Estimated by a model fitted to DFT

zinc-blende CdTe (space group No. 216), Be–I defect pair (Be_Cd–I_Te)
functional: ML-predicted DFT-HSE06
binding energy (positive if they attract) (Fermi level at the conduction band's bottom): 0.01 eV